Machine-learning estimates, not calculations

Q: What does ML-r2SCAN+rVV10 give for TaN(10-10) (P-6m2) on a Co2FeAl(111) substrate?
A: The separation work is 2.7 J m-2.

Task: estimate the ML-r2SCAN+rVV10 result for K2Te(110) on a MgO2H2(0001) substrate.
Answer: separation work 0.27 J m-2

Task: estimate the ML-r2SCAN+rVV10 result for ScPdSb(110) on a HfS2(0001) substrate.
Answer: separation work 0.73 J m-2

Task: estimate the ML-r2SCAN+rVV10 result for Cu2MgSiS4(010) on a SrS2(100) substrate.
Answer: separation work 0.9 J m-2

Q: What does ML-r2SCAN+rVV10 give for TaN(10-11) (P-62m) on a TiAl3(001) substrate?
A: The separation work is 3.6 J m-2.

Task: estimate the ML-r2SCAN+rVV10 result for Imm2 Cu2SnTe3(101) on P-3m1 PtSe2(0001).
Answer: separation work 0.46 J m-2

Q: What does ML-r2SCAN+rVV10 give for Fm-3m NdS(100) on P42/mnm GeO2(100) (remark: this method failed a lab check: work of separation)?
A: The separation work is 1.52 J m-2.

Task: estimate the ML-r2SCAN+rVV10 result for CoB(110) on a GaAs(100) substrate (remark: this method failed a lab check: work of separation).
Answer: separation work 2.54 J m-2

Task: estimate the ML-r2SCAN+rVV10 result for P(010) on a NiF2(110) substrate.
Answer: separation work 0.32 J m-2

Q: What does ML-r2SCAN+rVV10 give for Ti3Al(0001) on a K2SO4(100) substrate (remark: this method failed a lab check: work of separation)?
A: The separation work is 0.6 J m-2.

Q: What does ML-r2SCAN+rVV10 give for HgF2(111) on a Mg2GeO4(110) substrate?
A: The separation work is 2.45 J m-2.

Task: estimate the ML-r2SCAN+rVV10 result for CuTe(001) on a SrWO4(001) substrate (remark: this method failed a lab check: work of separation).
Answer: separation work 0.26 J m-2

Task: estimate the ML-r2SCAN+rVV10 result for Y3Ge5(001) on an AgLaOS(102) substrate (remark: this method failed a lab check: work of separation).
Answer: separation work 1.28 J m-2

Q: What does ML-r2SCAN+rVV10 give for P-3m1 Ti2O(10-10) on I4/mcm Fe2B(211)?
A: The separation work is 5.05 J m-2.

Q: What does ML-r2SCAN+rVV10 give for NbSe2(0001) on a LaPb3(111) substrate?
A: The separation work is 1 J m-2.

Q: What does ML-r2SCAN+rVV10 give for TiCoSb(100) on an AlInP2(100) [zincblende (110)] substrate?
A: The separation work is 1.61 J m-2.

Task: estimate the ML-r2SCAN+rVV10 result for TiTe2(0001) on a DyH2(111) substrate.
Answer: separation work 1.31 J m-2

Q: What does ML-r2SCAN+rVV10 give for PmPo(100) on a monoclinic BiVO4(010) substrate (remark: this method failed a lab check: work of separation)?
A: The separation work is 1.4 J m-2.

Q: What does ML-r2SCAN+rVV10 give for PdGa(110) on a NaCl(110) substrate (remark: this method failed a lab check: work of separation)?
A: The separation work is 0.47 J m-2.

Q: What does ML-r2SCAN+rVV10 give for HfTe2(0001) on a MgB2(0001) substrate?
A: The separation work is 0.59 J m-2.

Q: What does ML-r2SCAN+rVV10 give for Ti3Ge(101) on a Ti(0001) substrate?
A: The separation work is 4.08 J m-2.

Task: estimate the ML-r2SCAN+rVV10 result for Mn2Au(001) on a ScSi(111) substrate.
Answer: separation work 2.61 J m-2

Task: estimate the ML-r2SCAN+rVV10 result for Fe(110) on a Cu15Si4(110) substrate.
Answer: separation work 3.61 J m-2

Q: What does ML-r2SCAN+rVV10 give for KCl(110) on a Ba3In2O6(001) substrate?
A: The separation work is 0.45 J m-2.

Task: estimate the ML-r2SCAN+rVV10 result for B13C2(0001) on a LaOBr(001) substrate (remark: this method failed a lab check: work of separation).
Answer: separation work 0.37 J m-2

Q: What does ML-r2SCAN+rVV10 give for Ru2B3(10-12) on a Bi2Se3(0001) substrate (remark: this method failed a lab check: work of separation)?
A: The separation work is 1.08 J m-2.

Q: What does ML-r2SCAN+rVV10 give for K3P(10-10) on a RuP2(010) substrate?
A: The separation work is 0.75 J m-2.

Task: estimate the ML-r2SCAN+rVV10 result for Y4C5(100) on a CoPt(101) substrate.
Answer: separation work 2.2 J m-2

Q: What does ML-r2SCAN+rVV10 give for Ca3BiN(110) on a KMgF3(110) substrate?
A: The separation work is 0.59 J m-2.

Task: estimate the ML-r2SCAN+rVV10 result for WTe2(001) on a cubic GaN(111)A substrate (remark: this method failed a lab check: work of separation).
Answer: separation work 0.77 J m-2

Q: What does ML-r2SCAN+rVV10 give for Nb2Se(100) on an Ac(110) substrate?
A: The separation work is 1.62 J m-2.

Task: estimate the ML-r2SCAN+rVV10 result for V8N(100) on a GaSb(110) substrate (remark: this method failed a lab check: work of separation).
Answer: separation work 2.98 J m-2